ML-r2SCAN meta-GGA predicts that LaAg₅S₄ [C2/m, #12] has a mean electron effective mass of 0.23 electron masses. ML-r2SCAN meta-GGA predicts that NbNi₆Zn [P4/mmm, #123] has a shear modulus of 95 GPa. ML-r2SCAN meta-GGA predicts that the Zn₂Be₂Se₃S(010) surface [Pmn2₁, #31] (from the bulk band edges) has an ionization potential of 6.0 eV. ML-HSE06+SOC predicts that a Mg₀.₂₅Zn₀.₇₅Se/Ge₀.₄₆₈₇₅Si₀.₅₃₁₂₅ heterostructure, pseudomorphic on Ge(110) (remark: this method failed a lab check) has a hole barrier from the first layer into the second of -1.4 eV. ML-RPBE predicts that the (001) surface of Y2Zr15GaCu9Ni16 [P-4m2] has an adsorption energy of H by RPBE of -0.5 eV. ML-r2SCAN meta-GGA gives Ca3SnSe4 [P4/mmm] (at 300 K) an isotopically pure lattice thermal conductivity of 4 W/(m K). ML-HSE06 hybrid DFT gives CdCuGe₂Sb₄ [I4̄, #82] a shear modulus of 17 GPa. ML-r2SCAN meta-GGA gives a LaCu₂/InAlP₂(110) Schottky junction an interface energy of -1.2 J/m². ML-r²SCAN+U predicts that LuAl₂FeCu₄O₁₀ [P1̄, #2] has a hole mass of 5 m_e. ML-r2SCAN meta-GGA predicts that the Mg₂TiRh₉(103) surface [P4/mmm, #123] has a surface energy of 2.1 J/m². ML-r²SCAN+rVV10 gives Ca₃ThS₇ [Imm2, #44] a shear modulus of 29 GPa. ML-r²SCAN+rVV10 gives Pnma GeSe(001) on P63mc AlN(11-20), fit 3 (remark: this method failed a lab check) a work of separation of 0.8 J/m². ML-r2SCAN meta-GGA gives the (103) surface of Ti14Ga7Si21Sn4C [P4mm] an adsorption energy of H by r2SCAN of -0.6 eV. ML-HSE06+SOC gives an InAs/In₀.₂₅Al₀.₇₅As₀.₂₅Sb₀.₇₅ heterostructure, pseudomorphic on AlAs₀.₁₂₅Sb₀.₈₇₅(110) (remark: this method failed a lab check) a hole barrier from the first layer into the second of -0.2 eV. ML-r²SCAN+rVV10 gives Na(110) on YOF(0001) (rhombohedral oxyfluoride structure) (remark: this method failed a lab check) a work of separation of 0.3 J/m². ML-r²SCAN+U gives Ba₄Ni₃V(P₂O₇)₄ [F222, #22] a formation energy of -2.7 eV per atom. ML-r2SCAN meta-GGA predicts that CsLa2VO6 [P21/c] (at 300 K) has an isotopically pure lattice thermal conductivity of 1.4 W/(m K). ML-r²SCAN+rVV10 with HSE06 band edges predicts that an Ag atom occupying a Mg lattice site in spinel Y₂MgSe₄ (defect formation energy minimized over growth conditions) (remark: further charges may be stable) has a formation energy with Fermi level in mid gap of 0.4 eV. ML-r²SCAN+rVV10 gives CsRb₂RhCl₈ [P1̄, #2] a mean electron effective mass of 15 electron masses. ML-r²SCAN+U gives CoNb₂O₆ (cobalt niobate) [P4₂/mnm, #136] a bulk modulus of 198 GPa. ML-r2SCAN meta-GGA predicts that Rh₃MgN [Pm3̄m, #221] has a plasma frequency of 3.9 eV. ML-DD-RSH-CAM predicts that H vacancy in Rb2CsAlH6 [R-3m] (remark: further charges may be stable) has a transition level above valence band (+1/0) of 3.4 eV. ML-r²SCAN, quasi-harmonic to first order predicts that LuB2N16 [Cm] has a mean linear thermal expansion at 300 K by r2SCAN of 24 10⁻⁶/K. ML-r2SCAN meta-GGA gives a TaPd₂/AlGaAs₂(001) Schottky junction an interface energy of 0.7 J/m². ML-r²SCAN and r²SCAN+rVV10 predicts that BaY2Te4 [Pnma] has an electronic permittivity of 7.5. ML-r²SCAN+rVV10 with HSE06 band edges predicts that the single-layer HfSe₂/Pt(100) interface (remark: this method failed a lab check) has an electron barrier of 0.5 eV. ML-r²SCAN with HSE06's shift gives a-ZrO₂–HfO₂–TiO₂ (54 mol% ZrO₂, 39 mol% HfO₂, 7 mol% TiO₂) (remark: a learned potential made the glass; this method failed a lab check) an estimated Tauc gap of 4.6 eV. ML-r2SCAN meta-GGA gives Ca₂Y₂O₅ [P1, #1] a mean lattice thermal conductivity with one isotope of each element at 300 K by the Boltzmann equation in r2SCAN of 5 W/(m K). ML-r²SCAN+rVV10 predicts that the AgMg₂InSe₄(102) surface [I4̄2m, #121] has an ionization potential of 5.9 eV. ML-r²SCAN+rVV10 gives a-(SiO₂)₀.₄₈₄(BaO)₀.₄₁₁(Al₂O₃)₀.₀₅₃(ZrO₂)₀.₀₅₃ (remark: a learned potential made the glass) a Young's modulus of 57 GPa. ML-r²SCAN+rVV10 gives a-Al₀.₇₅Si₀.₁₈Ba₀.₀₇O₁.₃₃N₀.₁₅ (remark: a learned potential made the glass) a Young's modulus of 128 GPa. ML-r²SCAN+rVV10 gives amorphous Al59C41 oxynitride with 7% N (remark: a learned potential made the glass) a density of 3.1 g/cm³.